Properties predicted by machine learning for materials that may not exist (not simulated directly):

Crystal	Space group	Case	Theory	Remark	Result
Zr₂O₃(CO₃)	C2/m, #12	-	ML-r2SCAN+rVV10	-	G 56 GPa
TlK₃Cu₁₂Se₈	P3̄m1, #164	-	ML-DFT-HSE06	-	estimated energy band gap 1.98 eV
Sr₂BiV₃O₁₁	P1̄, #2	neutral missing vanadium atom, vanadium-rich environment	ML-r2SCAN+U	-	defect formation energy 11.04 eV
BaCu₁₄O₈	Pban, #50	-	ML-r2SCAN+U	-	electron effective mass 1.74 mₑ
V₇(PO₄)₆	P1̄, #2	-	ML-r2SCAN+U	-	G 63 GPa
KSnSbTe3	P21/m	Cr on Sn's site	ML-DFT-HSE06	further charges may be stable	(0/−) charge transition level above the VBM 0.56 eV
NbCr2 on Si(110), with segregated S	-	-	ML-DFT-r2SCAN	-	interface energy E_int 0.20 J/m²
crystalline Hf3VC4 on amorphous ZrO2	-	-	ML-DFT-r2SCAN	a learned potential made the glass; this method failed a lab check	Φm,eff 4.17 eV
Hf₃FeRu₂C₃	P4/mmm, #123	-	ML-r2SCAN, quasi-harmonic to first order	-	mean linear thermal expansion coefficient at room temperature from r2SCAN 6.0 10⁻⁶/K
Ti₃TaPd₃As₄	Pm, #6	-	ML-DFT-r2SCAN	-	G 58 GPa
Ga3RhAg2	P4/mmm	-	ML-DFT-r2SCAN	-	G 26.2 GPa
Li₂CaMn₃O₈	R3̄m, #166	-	ML-r2SCAN+U	-	K0 127 GPa
In₇AlO₁₂	C2/c, #15	aluminum self-interstitial, in the growth limit that most favours this defect	ML-r2SCAN with HSE06 band edges	further charges may be stable	formation energy for EF in the middle of the band gap -0.38 eV
B$_{28.6}$Al$_{10.1}$Si$_{1.6}$O$_{56.7}$N$_3$ glass	-	-	ML-r2SCAN with HSE06's shift	a learned potential made the glass; this method failed a lab check	estimated optical band gap Eg from the Tauc plot 6.64 eV
SiS₂	P3̄m1, #164	antimony on the silicon site	an ML model of the study of a defect (r2SCAN+rVV10, against HSE06's band edges, with one trapped carrier's self-interaction removed)	further charges may be stable	ΔEf of the defect at midgap under optimal growth conditions for its formation 0.58 eV
amorphous Ga0.9La0.1O1.09N0.27 on Ge	-	-	ML-r2SCAN with hybrid band edges	a learned potential made the glass; this method failed a lab check	conduction band offset (barrier for electrons) 0.61 eV
Ca₈N₄Se	P4₂22, #93	-	ML-DFT-r2SCAN	-	ε(0) 17.9
Sc₄Ir₂Zn	I4/mmm, #139	-	ML-r2SCAN, quasi-harmonic to first order	-	mean linear thermal expansion coefficient at room temperature from r2SCAN 10.0 10⁻⁶/K
BaW/HfO₂	-	-	ML-DFT-r2SCAN	a learned potential made the glass; this method failed a lab check	Φm,eff 3.28 eV
K₅Na₆Pu₄Ti₃Cl₃₀	Cm, #8	-	ML-r2SCAN+U+rVV10	-	electron effective mass 19.1 mₑ
P4₂/nmc ZrO₂(101)/Fm3̄m Be₂C(111)	-	-	ML-r2SCAN+rVV10	this method failed a lab check	ideal work of separation (W_sep) 1.13 J/m²
BaNi₈As₄	I4/m, #87	Ni and Ba on each other's sites, charge: 0	ML-DFT-r2SCAN	-	total energy change on exchanging the positions of two nearby atoms 4.67 eV
NaCr2AgO4	P-3m1	at 300 K	ML-r2SCAN+U	-	phonon thermal conductivity of the isotopically pure crystal 37 W/(m K)
P4̄2₁m BaSe₃(100)/I4₁/a CaWO₄(101) junction, lattice match 2	-	-	ML-r2SCAN+rVV10 with HSE06 band edges	-	VBM of BaSe₃ relative to CaWO₄ 2.23 eV
Ni₂Ge₇	P3̄1m, #162	-	ML-DFT-r2SCAN	-	K0 93 GPa
Ba₁₂LiZr₄Cu₃Os₅	C2/m, #12	(201̄) facet	ML-DFT-r2SCAN	-	WF 2.37 eV
I4/m Hf₅Te₄(110)/F4̄3m InP(110)	-	-	ML-r2SCAN+rVV10 with HSE06 band edges	this method failed a lab check	Schottky barrier height for electrons 0.35 eV
amorphous Te₀.₇₉Sb₀.₁₅S₀.₀₆	-	-	ML-r2SCAN+rVV10	a learned potential made the glass	Young's modulus E 20.0 GPa
Ga₃Pt/SiO₂	-	-	ML-DFT-r2SCAN	a learned potential made the glass	work of adhesion Wad for rigid separation 0.14 J/m²
Lu2BeTe4	Pnma	(100) surface	ML-r2SCAN+rVV10	-	valence band maximum below the vacuum level 5.63 eV
MgCd₂Se₂S	Cmc2₁, #36	-	ML-r2SCAN+rVV10	-	effective hole mass 1.23 mₑ
GaAs/Cd₀.₁₈₇₅Zn₀.₈₁₂₅Se interface, pseudomorphic on GaAs(001)	-	-	ML-HSE06 + SOC	this method failed a lab check	CBM of Zn₀.₈₁₂₅Cd₀.₁₈₇₅Se relative to GaAs -0.07 eV